| Compound | Space group | Theory | Elastic stiffness constant C44 [GPa] |
|---|---|---|---|
| Zn4Pd2Li3 | C2/m, no. 12 | ML-r²SCAN | 48.0 |
| Ti2Hf2Si3 | Cmcm, no. 63 | ML-r²SCAN | 95.6 |